- Zn2GeSiN4 (P21), neutral Ge vacancy, Ge-rich: ML-r2SCAN meta-GGA defect formation energy 7.84 eV
- Mg₂Ca₂GeS₆ (#40), neutral Ca vacancy (VCa), Ca-rich chemical potentials: ML-r2SCAN+rVV10 defect formation energy 7.11 eV